Machine-learning estimates, not calculations

At the ML-estimated r2SCAN+rVV10 level, a HfW₂(111)/ScB₁₂(111) stack shows a work of separation of 8.27 J/m².

At the ML-estimated r2SCAN+rVV10 level, a Ru₅Si₃(010)/SrMoO₄(001) stack (remark: this method failed a lab check: work of separation) shows a work of separation of 1 J/m².

At the ML-estimated r2SCAN+rVV10 level, a MnAs(101̄0)/CaZnF₄(001) stack (remark: this method failed a lab check: work of separation) shows a work of separation of 0.62 J/m².

According to ML-estimated r2SCAN+rVV10, a Cd(101̄0)/Cs₂S(100) stack (remark: this method failed a lab check: work of separation) has a work of separation of 0.42 J/m².